Surrogate-model predictions

We ran estimated HSE on the Cd-As pair (Cd(Sn)–As(O)) in rutile SnO2 and found that its binding energy (positive = bound) for As(O)••••• + Cd(Sn)× ⇌ (As(O)–Cd(Sn))••••• is 4.08 eV.
We ran estimated HSE on the Hf-Ca pair (Hf(Al)–Ca(Al)) in sapphire (Al2O3) and found that its binding energy (positive = bound) for Ca(Al)• + Hf(Al)• ⇌ (Ca(Al)–Hf(Al))•• is 0.07 eV.
We ran ML-estimated HSE on the Li-Cl pair (Li(i)–Cl(C)) in 3C-SiC in F-43m and found that its binding energy (positive = bound) for Fermi energy at mid-gap is -0.91 eV.
We ran ML-HSE on the O-Ni pair (O(i)–Ni(i)) in Si and found that its binding energy (positive = bound) for Ni(i)× + O(i)× ⇌ (Ni(i)–O(i))× is 0.36 eV.
We ran ML-HSE on the Mn-N pair (Mn(i)–N(O)) in bixbyite In2O3 and found that its binding energy (positive = bound) for N(O)••• + Mn(i)••• ⇌ (N(O)–Mn(i))•••••• is -2.05 eV.
We ran ML-HSE on Cu on Ge's site next to interstitial H in zinc-blende SiGe in F-43m (an ordered alloy) and found that its binding energy (positive = bound) for Cu(Ge)′′ + H(i)• ⇌ (Cu(Ge)–H(i))′ is 1.45 eV.
We ran surrogate HSE on the O-C pair (O(S)–C(Mo)) in 2H-MoS2 and found that its binding energy (positive = bound) for neutral pair from neutral constituents is 0.3 eV.
We ran ML-HSE on the H-Ga pair (H(i)–Ga(Hf)) in zircon-type HfSiO4 and found that its binding energy (positive = bound) for Ga(Hf)′ + H(i)• ⇌ (Ga(Hf)–H(i))× is 1 eV.